Estimates for ideal, clean interfaces

Q: What does ML-predicted r2SCAN+rVV10 give for Fm-3m Au(110) on R-3m MoB2(10-11)?
A: The work of separation is 3 J/m².

Task: estimate the ML-predicted r2SCAN+rVV10 result for a film of Cmcm FeAl6 (001) on P4/mmm CoPt (100).
Answer: work of separation 4.6 J/m²

Q: What does ML-predicted r2SCAN+rVV10 give for a film of Fd-3m YNi2 (111) on Pm-3m HoRh (110)?
A: The work of separation is 2.7 J/m².

Task: estimate the ML-predicted r2SCAN+rVV10 result for a film of Fm-3m Cu (100) on P-4m2 Si3Ge (110) [diamond structure (100)] (remark: this method failed a lab check: work of separation).
Answer: work of separation 2.8 J/m²

Task: estimate the ML-predicted r2SCAN+rVV10 result for La (001) in contact with scheelite-structured PbWO4 (001) (remark: this method failed a lab check: a work of adhesion's change between two substrates).
Answer: work of separation 1.6 J/m²

Task: estimate the ML-predicted r2SCAN+rVV10 result for Al3Sc(111) on HfSi2(111) (C49 structure) (remark: this method has passed no lab check, and failed one on pairs that react).
Answer: work of separation 2.3 J/m²

Task: estimate the ML-predicted r2SCAN+rVV10 result for a film of P-42_1c Pd4S (110) on Pnma PdGe (011).
Answer: work of separation 3.2 J/m²

Q: What does ML-predicted r2SCAN+rVV10 give for a film of Pm-3m TmTl (111) on Pm-3m Cu3Au (100)?
A: The work of separation is 2.6 J/m².

Q: What does ML-predicted r2SCAN+rVV10 give for Pd (111) in contact with rock salt-structured HfN (110) (remark: this method has passed no lab check, and failed one on pairs that react)?
A: The work of separation is 4.2 J/m².

Task: estimate the ML-predicted r2SCAN+rVV10 result for a film of P-42_1m BaS3 (100) on P-3m1 Hf2N2S (0001).
Answer: work of separation 0.6 J/m²

Task: estimate the ML-predicted r2SCAN+rVV10 result for a film of P6_3/mmc Co (0001) on Fm-3m ZrB12 (111).
Answer: work of separation 5.5 J/m²

Task: estimate the ML-predicted r2SCAN+rVV10 result for a film of C2/m TaTe2 (20-1) on Fm-3m Co (110).
Answer: work of separation 1.6 J/m²

Task: estimate the ML-predicted r2SCAN+rVV10 result for a film of Fm-3m LaSe (100) on Fm-3m Pd (100).
Answer: work of separation 3 J/m²

Q: What does ML-predicted r2SCAN+rVV10 give for a film of Fm-3m CsF (100) on I4/m Ga2Te5 (121)?
A: The work of separation is 0.2 J/m².

Q: What does ML-predicted r2SCAN+rVV10 give for a film of Pnma SrY2O4 (100) on P-3m1 Er2O2Se (0001)?
A: The work of separation is 0.8 J/m².

Task: estimate the ML-predicted r2SCAN+rVV10 result for a film of P6_3mc CdBr2 (0001) [4H polytype] on P-3m1 CaMg2N2 (0001).
Answer: work of separation 0.3 J/m²

Q: What does ML-predicted r2SCAN+rVV10 give for a film of Pm-3m ZrRu (100) on P6_3/mmc Ti2InN (0001)?
A: The work of separation is 5.3 J/m².

Task: estimate the ML-predicted r2SCAN+rVV10 result for P21/m TaSe3(10-2) on C2/m Ta2Te3(20-1).
Answer: work of separation 0.3 J/m²

Task: estimate the ML-predicted r2SCAN+rVV10 result for a film of Fm-3m Pb (100) on P4_2/mnm RuO2 (100).
Answer: work of separation 1.1 J/m²

Task: estimate the ML-predicted r2SCAN+rVV10 result for C2/m Sr2Ru3O10(100) on R-3m Bi3Se4(0001).
Answer: work of separation 0.3 J/m²

Q: What does ML-predicted r2SCAN+rVV10 give for a film of P-4m2 InGaSb2 (100) [zincblende (110)] on F-43m GaN (110)?
A: The work of separation is 1.1 J/m².

Task: estimate the ML-predicted r2SCAN+rVV10 result for P63/mmc Tc(10-10) on P-6m2 MoP(0001).
Answer: work of separation 5.5 J/m²

Q: What does ML-predicted r2SCAN+rVV10 give for a film of Fm-3m CoSi2 (111) on Fm-3m Ca (111)?
A: The work of separation is 3 J/m².

Q: What does ML-predicted r2SCAN+rVV10 give for Fm-3m ScN(100) on Pnma MgB4(101)?
A: The work of separation is 2.4 J/m².

Q: What does ML-predicted r2SCAN+rVV10 give for Fm-3m Co2MnGa(111) on I-42d CuBS2(110) (remark: this method failed a lab check: work of separation)?
A: The work of separation is 2.1 J/m².

Task: estimate the ML-predicted r2SCAN+rVV10 result for a film of Cmce FeSi2 (110) on Pmn2_1 Cu2CdGeS4 (010).
Answer: work of separation 1.3 J/m²

Q: What does ML-predicted r2SCAN+rVV10 give for a film of Pnma LaAsTe (001) on Fd-3m Ge (110)?
A: The work of separation is 1 J/m².

Task: estimate the ML-predicted r2SCAN+rVV10 result for Pm-3m Sc3InN(111) on C2/c Nb2O5(100) (remark: this method failed a lab check: work of separation).
Answer: work of separation 3.5 J/m²

Task: estimate the ML-predicted r2SCAN+rVV10 result for Pm-3m Sr3SnO(110) on Fm-3m Ag(111).
Answer: work of separation 1 J/m²

Task: estimate the ML-predicted r2SCAN+rVV10 result for a film of Fd-3m La2Zr2O7 (110) on R-3m B6As (10-11).
Answer: work of separation 1 J/m²

Q: What does ML-predicted r2SCAN+rVV10 give for a film of F-43m NbFeSb (110) on Fm-3m Cs2SnCl6 (110)?
A: The work of separation is 1.5 J/m².

Task: estimate the ML-predicted r2SCAN+rVV10 result for a film of I4/mmm NbPd3 (101) on Pm-3m LiTl (110).
Answer: work of separation 2.6 J/m²